| Compound | Theory | Remark | Gravimetric density [g/cm3] |
|---|---|---|---|
| amorphous Si26S61Nb13 | ML-r²SCAN+rVV10 | a learned potential made the glass | 2.49 |
| amorphous Fe34B16Si22Ta28 | ML-DFT-r2SCAN | a learned potential made the glass | 10.22 |
| amorphous La53Y28Ge19 oxide | ML-r²SCAN+rVV10 | a learned potential made the glass | 5.69 |
| amorphous As13P7Se80 | ML-r²SCAN+rVV10 | a learned potential made the glass | 4.16 |
| amorphous aluminum germanium silicon oxide (Ge/(Al+Ge+Si) = 0.42, Si/(Al+Ge+Si) = 0.06) | ML-r²SCAN+rVV10 | a learned potential made the glass | 3.68 |
| a-NbON (33.2 at.% Nb, 34.8 at.% O and 32.1 at.% N) | ML-r²SCAN+rVV10 | a learned potential made the glass | 4.99 |
| amorphous Al78Si22 oxynitride with 48% N | ML-r²SCAN+rVV10 | a learned potential made the glass | 3.07 |
| amorphous W52Ta43Y5 | ML-DFT-r2SCAN | a learned potential made the glass | 16.04 |